{"formula": "CsBaO3", "sg": "C2/m", "xc": "ML-r2SCAN+rVV10", "formation energy from the elements [eV atom⁻¹]": -1.8}
{"formula": "Sc8CZn3Se4", "sg": "R-3m", "xc": "ML-DFT-r2SCAN", "bare plasma frequency ω_pl [eV]": 2.3}
{"formula": "Au2Cs2GeO6", "sg": "C2/m", "xc": "ML-DFT-r2SCAN", "electron effective mass [m_e]": 1.4}
{"formula": "Y3Lu5CuBi2O16", "sg": "Pnma", "xc": "ML-r2SCANh", "ε_inf": 4.3}
{"formula": "melt-quenched amorphous Te-Sb-Sn-Ge (30 at.% Sb, 10 at.% Sn and 8 at.% Ge, balance Te)", "xc": "ML-DFT-HSE06", "remark": "a learned potential made the glass", "predicted energy gap excluding band tails [eV]": 1.2}
{"formula": "AlAs/Zn0.9375Cd0.0625Te on CdS0.375Se0.625(001)", "xc": "ML-HSE06 + spin-orbit coupling", "remark": "this method failed a lab check", "band offset CBM(Zn0.9375Cd0.0625Te) − CBM(AlAs) [eV]": 0.7}
{"formula": "Hf3ZrN2 (10-10) surface", "sg": "P63/mmc", "xc": "an ML model of the study of adsorption in HSE06 (starting from r2SCAN's structures)", "H adsorption energy (HSE06) [eV]": -1.4}
{"formula": "Ag", "sg": "Fm-3m", "case": "isolated As impurity", "xc": "ML-DFT-r2SCAN", "impurity solution energy relative to its pure element [eV]": 0.4}
{"formula": "Pb5ZrMn4O15", "sg": "Cmm2", "case": "Mn on Zr's site, in the growth that favours it most", "xc": "ML-r2SCAN with HSE06 band edges", "remark": "further charges may be stable", "formation energy with the Fermi level at midgap [eV]": 0.0}
{"formula": "Mg9Be3Si6B4N20", "sg": "I-4", "case": "300 K", "xc": "ML-DFT-r2SCAN", "lattice contribution to thermal conductivity in the isotopically pure limit [W/mK]": 35}
{"formula": "V3NS", "sg": "Cmcm", "case": "(010) surface", "xc": "ML-DFT-r2SCAN", "work function [eV]": 4.2}
{"formula": "Sc2B2Bi", "sg": "P-6m2", "xc": "ML-DFT-r2SCAN", "predicted band gap E_g [eV]": 0.0}
{"formula": "BiSbSe3 (100) surface", "sg": "P21/m", "case": "from the bulk band edges", "xc": "ML-DFT-HSE06", "VBM depth below vacuum [eV]": 5.4}
{"formula": "Sr7Li5Y15Se28S4", "sg": "P3", "case": "Vac_Se⁰ defect, under selenium-rich conditions", "xc": "ML-r2SCAN+rVV10", "E_form [eV]": 4.4}
{"formula": "K2LiNp2PbS8", "sg": "C2/m", "case": "temperature: 300", "xc": "ML-r2SCAN+rVV10", "κ_L (avg., isotopically pure, 300 K, r2SCAN-BTE) [W/mK]": 1.2}
{"formula": "LaY2Bi2", "sg": "P4/mbm", "xc": "ML-r2SCAN+rVV10", "formation energy from the elements [eV atom⁻¹]": -0.9}